# ML estimates for possibly hypothetical materials (not simulated directly)

Pd5B2/Si (100) Schottky contact
functional: ML-r2SCAN
interface energy E_int: 0.00 J m⁻²

Mo3Os/4H-SiC (000-1) Schottky contact
functional: ML-r2SCAN
interface energy E_int: 1.80 J m⁻²

Ta3Au/GaAs (100) Schottky contact
functional: ML-r2SCAN
interface energy E_int: 0.83 J m⁻²

ScRh on Si(110), with segregated Be
functional: ML-r2SCAN
interface energy E_int: 0.35 J m⁻²

PdCu on InAs(001)
functional: ML-r2SCAN
interface energy E_int: 0.23 J m⁻²

VNi2Ga/ZnTe (001) Schottky contact
functional: ML-r2SCAN
interface energy E_int: 0.92 J m⁻²

Ru2B3/3C-SiC (100) Schottky contact
functional: ML-r2SCAN
interface energy E_int: 1.59 J m⁻²

Mo3S4/In2AsP (001) Schottky contact
functional: ML-r2SCAN
interface energy E_int: 0.60 J m⁻²